ML-DFT-r2SCAN gives the K–Br exchange defect in K4AuOBr (Cmcm) (charge: 0) an E_f (close antisite pair) of 1.64 eV.

ML-DFT-r2SCAN gives YFe12B6 (R-3m) an electron-phonon resistivity at 300 K of 40.9 μΩ-cm.

ML-DFT-r2SCAN gives the (001) surface plane of Mg2MnRuN4 (C2221) a vacuum work function of 4.05 eV.

ML-DFT-r2SCAN gives a dilute V solute in Bi (Fm-3m) a heat of solution ΔH_sol from the pure element of 1.05 eV.